A fitted model's guesses for materials that may not exist (not simulated directly).

## BeGaAsTe (space group P3m1)
ML-r2SCAN+rVV10 results
mean lattice thermal conductivity with one isotope of each element at 300 K by the Boltzmann equation in r2SCAN: 43 W/(m K)

## ZrGa2/c-BN(110)
ML-r2SCAN results
interface energy: 3.23 J/m²